Note: every value here is a machine-learned estimate of the named method's result; none was calculated or measured. Some random noise has been added.

For the V(110)/rhombohedral perovskite-type LaAlO3(11-20) boundary decorated with C at 3.7 atoms per nm² (remark: this method failed a lab check: a work of adhesion's change between two substrates), we find the ML-estimated r2SCAN+rVV10 work of separation (relaxed separated slabs minus the joined interface, per unit area, with the impurity on its preferred side) to be about 2.2 J/m².
Entry for Rh(111) bonded to baddeleyite-type ZrO2(-111) with an amount of Al equivalent to 0.45 ML in between (remark: not checked against measurements): ML-estimated r2SCAN work of separation (relaxed separated slabs minus the joined interface, per unit area, with the impurity on its preferred side) = about 1.23 J/m2.
In the ML-estimated r2SCAN description of Nb(110) bonded to HfO2(210) (polar orthorhombic hafnia structure) with 7.9 atoms of C per square nanometre in between (remark: not checked against measurements), the relaxed adhesion energy (work per area to split the interface, minimized over which surface keeps the impurity) is about 0.92 J/m².
This section concerns the Rh(111)/α-silicon nitride-type Si3N4(0001) junction incorporating 0.44 ML of H (remark: not checked against measurements), whose relaxed work of separation in ML-estimated r2SCAN is about 1.2 J/m².
The ML-estimated r2SCAN value of the work of separation after relaxation for an interface holding 2.5 atoms of B per square nanometre between Ag(111) and ruthenium diboride-type OsB2(210) (remark: not checked against measurements) is 1.9 J/m2.
As for an overlayer of In(101) on baddeleyite-type HfO2(-111) with S at a coverage of 2/3 ML at the buried interface (remark: not checked against measurements), the relaxed work of adhesion with ML-estimated r2SCAN comes out at 0.7 J/m².
Property: work of adhesion (energy per area to part the interface into relaxed surfaces, leaving the impurity where the energy is lower); system: the Pd(001)/Si3N4(0001) (β-silicon nitride structure) boundary decorated with 1.2e15 atoms/cm² of S (remark: this method failed its lab check); ML-estimated r2SCAN+rVV10 value: about 1.2 J/m2.
Checked the ML-estimated r2SCAN relaxed film-substrate work of separation for the Ru(0001)/CrB-type TaB(111) interface with a sheet density of 1.1e15 Cr atoms per cm² (remark: not checked against measurements) and got 4.79 J/m².
